Compound  Space group  Functional  Remark  Result
Ca3FeO6  R-3  ML-r²SCAN  -  predicted energy gap 0.0 eV
a-Al-Si-O-N (cation ratio Al:Si = 57:43, N/(N+O) = 0.34)  -  ML-r2SCAN+rVV10  a learned potential made the glass  formation energy relative to the pure elements -2.4 eV atom⁻¹